Calculated results with some random noise added

zinc-blende GaAs, Mg_Ga-H_i complex by approximate HSE06 -> binding energy in the neutral charge state 2.15 eV
bcc Mo, W_Mo–V_Mo pair by approximate r2SCAN -> migration energy (in all three dimensions) 1.48 eV